Surrogate-model predictions

A complex of substitutional B on the Hf site and substitutional C on the O site (B(Hf)–C(O)) in monoclinic HfO2 was studied in ML-HSE06, where its binding energy (isolated defects minus complex) for neutral pair from neutral constituents equals 4.86 eV.
Within ML-HSE06, a complex of substitutional Be on the Ga site and the O self-interstitial (Be(Ga)–O(i)) in β-Ga2O3 in C2/m is found to have a binding energy (isolated defects minus complex) for Be(Ga) (q = -1) + O(i) (q = -2) ⇌ (Be(Ga)-O(i)) (q = -3) of -0.6 eV.